Values estimated by a neural network (not simulated directly):

Q: What does ML-RPBE give for Ni₂₀AlMg₂B₆(1 0 0) surface in Fm3̄m?
A: The DFT-RPBE adsorption energy E_ads of N is -0.43 eV.

Q: What does ML-r²SCAN+rVV10 with HSE06 band edges give for a monoclinic Ca₃WO₆ (001)/cubic Ge (100) junction?
A: The barrier height for holes going from Ca₃WO₆ to Ge is -4.00 eV.

Q: What does ML-r²SCAN give for the a-ZrO₂/crystalline Nb₃Mo interface, interfacial oxygen 2 nm⁻² (remark: a learned potential made the glass)?
A: The unrelaxed W_sep is 3.30 J/m2.

Q: What does ML-RPBE give for VNbAs(0 0 1) surface in I4/mmm?
A: The DFT-RPBE adsorption energy E_ads of H is 0.21 eV.

Q: What does ML-r²SCAN+rVV10 give for Cs₄Tl₂GePt₂S₆ in P1̄ (remark: without LO-TO splitting)?
A: The highest Γ-point phonon frequency is 410 cm⁻¹.

Q: What does ML-HSE06 give for Sc-Ta-Al-La-O-N glass (cation ratio Sc:Ta:Al:La = 54:23:19:4, N/(N+O) = 0.17) (remark: a learned potential made the glass)?
A: The predicted bandgap with tail states is 4.10 eV.

Task: estimate the ML model of a dielectric-dependent hybrid + SOC result for the Ba₀.₅Sr₀.₅Zr₀.₇₅Ti₀.₂₅O₃/NaSbO₃ interface grown on SrTiO₃(001) (remark: this method failed a lab check).
Answer: barrier height for electrons going from Ba₀.₅Sr₀.₅Zr₀.₇₅Ti₀.₂₅O₃ to NaSbO₃ -1.94 eV

Q: What does ML-r²SCAN give for Na₂Se(1 1 0) surface in Fm3̄m?
A: The surface energy σ is 0.37 J/m2.

Q: What does ML-HSE06 give for AuMnY₂Sb₂ in P6̄m2?
A: The predicted bandgap energy is 0.00 eV.

Task: estimate the ML-r²SCAN result for amorphous Sc50Y30Si20 oxide (remark: a learned potential made the glass).
Answer: predicted bandgap with tail states 4.26 eV

Task: estimate the ML-r²SCAN result for a neutral Y vacancy in Y6Ga12Co2Cu3Ir2Pt3 in Amm2 (Y-rich).
Answer: energy of formation 3.65 eV

Q: What does ML-r²SCAN give for the a-Al₂O₃/crystalline TiZrN₂ interface (remark: a learned potential made the glass)?
A: The unrelaxed W_sep is 1.57 J/m2.